Surrogate-model predictions

We ran ML-HSE06 on the nearest-neighbour pair of substitutional C on the Hf site and In at a site normally held by Hf in m-HfO2 and found that its charge-conserving binding energy for C_Hf(+1) + In_Hf(0) → C_Hf–In_Hf(+1) is 0.96 eV.